Surrogate-model predictions

[ML-estimated HSE06] β-Ga2O3, Sn substituting for Ga paired with an extra, interstitial Be atom: stabilization energy of the pair in Sn_Ga(+1) + Be_i(+2) → Sn_Ga–Be_i(+3) = -0.77 eV
[ML-predicted HSE06] monoclinic HfO2, complex of an interstitial Co atom and a single Ba atom replacing Hf at nearest-neighbour separation: binding energy for all-neutral constituents = 5.07 eV